Neural-network predictions for materials that may not exist

According to ML-r2SCAN+rVV10, glassy P-Nb-Zn-Te-O (cation ratio P:Nb:Zn:Te = 82:8:7:3) (remark: a learned potential made the glass) has an E_form of -2.24 eV per atom.
At the ML-r2SCAN+rVV10 level, glassy aluminum lanthanum titanium oxide (Al₀.₄₆La₀.₄₁Ti₀.₁₃O₁.₅₆₅) (remark: a learned potential made the glass) shows an E_form of -3.49 eV per atom.